A fitted model's guesses for materials that may not exist (not calculations)

an ML model of a learned potential run on amorphous Ge32Se45S23 finished: density = 3.44 g/cc